Machine-learning estimates, not calculations

In2O3 [Ia-3], Fe migration by the interstitial mechanism, bixbyite, charge +4 by ML-estimated HSE06 hybrid DFT -> migration barrier 1.23 eV
α-quartz SiO2 [P3221], Sn on Si's site next to interstitial Cr by surrogate HSE06 hybrid DFT -> binding energy (positive if they attract) (Sn_Si(-1) + Cr_i(0) → Sn_Si–Cr_i(-1)) 1.11 eV
GaAs, nearest-neighbor As_i–Sn_Ga pair by estimated HSE06 hybrid DFT -> binding energy (positive if they attract) (Sn_Ga(+1) + As_i(0) → Sn_Ga–As_i(+1)) 0.04 eV
InP, pair made of a vanadium interstitial defect and an indium-site vacancy by ML-predicted HSE06 hybrid DFT -> binding energy (positive if they attract) (v_In(-2) + vanadium_i(+2) → v_In–vanadium_i(0)) 3.67 eV